Rough figures, taken from calculations and perturbed at random.

The (0/+1) donor level above the valence band obtained with approximate r²SCAN for Mg on Si's site next to Sc on Si's site in 4H-SiC (P63mc) is about -0.11 eV.
In approximate HSE06, the (−2/−1) double acceptor level above the valence band associated with a nearest-neighbor O_i–Zr_Y pair in cubic yttrium oxide (Ia-3) is about 5.90 eV.
Using approximate HSE06, we find that the (−2/0) transition level above the valence band for a nearest-neighbor H_i–Sc_Hf pair in HfO2 (hafnium oxide) (Pca21) is about 3.99 eV.
Density functional theory with approximate PBE0 puts the (0/+1) donor level above the valence band for a nearest-neighbor Zn_Al–Zn_Al pair in corundum (alumina) at about 0.69 eV.
Within approximate PBE0, the (−4/−3) transition level above the valence band for a nearest-neighbor V_Mg–V_Mg pair in MgO (magnesium oxide) (remark: v_Mg–v_Mg(-4) may not be converged) comes to about 2.50 eV.
The approximate HSE06 number for the (+1/+2) double donor level above the valence band of V_Al in theta-alumina (remark: v_Al(+2) can rearrange into a lower defect; the host may rearrange around v_Al(+2); the host may rearrange around v_Al(+1)) is about 0.0 eV.
